According to ML-r²SCAN with hybrid band edges, amorphous Ta0.9Nb0.1O2.5 on monolayer MoS2 (remark: a learned potential made the glass; this method failed a lab check) has an electron tunneling barrier of 1.0 eV.

At the ML-DFT-r2SCAN level, TiInNaO4 [Pnma, #62] (remark: without LO-TO splitting) shows a highest Γ-point phonon frequency of 815 cm⁻¹.

At the ML-DFT-r2SCAN level, SnHfBaO5 [Cc, #9] shows a total (electronic + ionic) dielectric constant of 17.

According to ML-DFT-r2SCAN, a-Co71Mg23Ir6 (remark: a learned potential made the glass) has a formation energy E_f of 0.1 eV atom⁻¹.

At the ML-r²SCAN+U+rVV10 level, CoMg2Cl6 [P-31m, #162] shows a formation energy from the elements of -1.8 eV atom⁻¹.

According to ML-DFT-r2SCAN, TaRh5Zn4 [P4/mmm] has a formation energy from the elements of -0.5 eV atom⁻¹.

At the ML-r²SCAN+rVV10 level, a (010) slab of Tl4Sb4TeSe7 [P1, #1] shows a surface formation energy of 0.3 J/m^2.

According to ML-DFT-HSE06, a (110) slab of CaKAsO4 [Pnma, #62] (from the bulk band edges) has an ionization potential of 7.9 eV.

According to ML-r²SCAN+rVV10 with HSE06 band edges, the CuAu(101)/rhombohedral perovskite-structured LaAlO3(10−10) interface has an n-SBH of 2.2 eV.

According to ML-r²SCAN+rVV10, single-layer WSi2N4 in contact with Pd(111) has an unrelaxed work of separation W_sep of 0.6 J/m^2.

According to ML-DFT-HSE06, Ga2Ca3Si3 [Cmcm, #63] has a predicted energy band gap of 0.0 eV.

At the ML-DFT-HSE06 level, Pb incorporated on the Ca sublattice (PbCa) in Ca4Sb2O [I4/mmm, #139] (remark: further charges may be stable) shows a trap level Et − Ev (0/-) of 1.3 eV.

According to ML-r²SCAN+rVV10, melt-quenched amorphous 24.2Al2O3-33.5SiO2-24.8HfO2-17.4BaO (mol%) (remark: a learned potential made the glass) has a modulus of elasticity of 90 GPa.

According to ML-DFT-r2SCAN, SnZnZr2 [P21/m, #11] has a B0 of 110 GPa.

At the ML-DFT-r2SCAN level, amorphous ZrO2 with a MgHf overlayer (remark: a learned potential made the glass) shows an unrelaxed work of separation of 2.6 J/m^2.

At the ML-DFT-r2SCAN level, BiCo2Te3 [Pm, #6] shows a Drude plasma frequency of 2.8 eV.